Estimates, from a fitted model

For each compound: ML-estimated band gap [electron volts]; ML-estimated bulk modulus [gigapascals]; ML-estimated highest phonon frequency [cm^-1]
Ag2GeTeSe2: 0.80 42 275
Fe1.125Hg6.375As4Cl6: 1.4 36 295
Nb2Si0.6Ge0.4Te4: 0.20 56 396
Ba0.92Sr0.08TiO3: 3.3 120 593
LuSc(FeSe3)2: 0.51 53 264
InGaAg2Mo3Se10: 1.0 48 342
CaS0.03Te0.97: 3.8 42 189
MgSnAs2 (I-42d): 1.1 55 301
Zn0.98Hg0.02Se: 2.4 63 219
TeOsPb: 0.22 76 198
BiCuSe0.29S0.71O: 1.0 90 461
SrCd2HgTe4: 1.2 33 163
Hg0.1Mg0.9Sc2Se4: 2.0 66 302
Be0.97Zn0.03O: 9.6 210 947
AlZn1.7Cu0.3AgS4: 3.0 76 463
CsGdMg2Cd4Te8: 1.8 29 249
Rb4Mn(GeTe3)2: 1.5 17 262
Li2Cd0.92Zn0.08GeS4: 3.2 47 440
ZrSeO: 2.3 120 537
Al0.16Ga0.84CuTe2: 1.4 52 288
Ni0.9Fe0.1O: 3.7 190 508
Cd3PS4Br: 2.7 38 481
RbHO2: 4.0 24 2729
Cs2PtK0.18I5.82: 1.3 13 187
Cs3Dy2Br1.8I7.2: 3.7 13 159
Rb3SbS3: 2.8 16 319
Na4In2Si3Ag2Se12: 2.3 30 465
In5Cu0.72Ag0.28S8: 1.4 66 359
Ba4Ti3S9Br2: 1.2 37 440
Tl3Nb0.95Ta0.05S4 (I-43m): 2.1 24 427
sodium zirconium oxide: 5.6 80 568
TbCd3InP4: 1.0 63 315